CaMo2O4 [Cmm2] | ML-PBEsol | B_0 162 GPa